Surrogate-model predictions

Within estimated r2SCAN+rVV10, R-3m Sr2NBr(10-14) on P63/mmc BaAgP(0001) is found to have a work of separation of 0.51 J/m².